* Au₃ScSe₃ [#148]: ML-r²SCAN optical permittivity ε_opt 14.1
* InSi₂P [#31]: ML-r²SCAN optical permittivity ε_opt 11.0
* Eu₉Nb₂Fe₂Cu₆Bi₃O₃₂ [#164]: ML-HSE optical permittivity ε_opt 5.30
* LaAlO₂ [#62]: ML-HSE06, on the structure from r2SCAN HSE06 electronic dielectric constant 7.48
* SrV₃O₈ [#11]: ML-HSE optical permittivity ε_opt 4.10
* Mg₃MnS₃O₄ [#2]: ML-r²SCAN optical permittivity ε_opt 4.45
* Sr3Y3BiO9 [P1]: ML-r2SCAN and r2SCAN+rVV10 optical permittivity ε_opt 4.08
* SiSn₃Pb₄SeS₈ [#19]: ML-r²SCAN optical permittivity ε_opt 9.7
* potassium uranate [#139]: ML-r²SCAN r2SCAN high-frequency relative permittivity 3.48
* SrCaFeN₂ [#12]: ML-r2SCAN and HSE06 optical permittivity ε_opt 6.02
* Li2AgGeSb2Se3 [P-1]: ML-HSE optical permittivity ε_opt 9.9
* Ba4Sr8Sb3As3O3 [P-1]: ML-r²SCAN r2SCAN high-frequency relative permittivity 7.16
* BaCr₂SnS₅ [#2]: ML-r2SCAN and HSE06 optical permittivity ε_opt 7.37
* BiCoO3 [C2/c]: ML-r²SCAN optical permittivity ε_opt 8.4
* CsBa₂I₅ [#71]: ML-r²SCAN r2SCAN high-frequency relative permittivity 3.47
* beryllium sulphide [#216]: ML-HSE optical permittivity ε_opt 4.84